Machine-learning estimates for possibly hypothetical materials (not simulated directly):

Q: What does ML-HSE06+SOC give for In0.8125Ga0.1875As/InAs0.375P0.625 on GaAs(001)?
A: The estimated first layer's gap is 0.446 eV.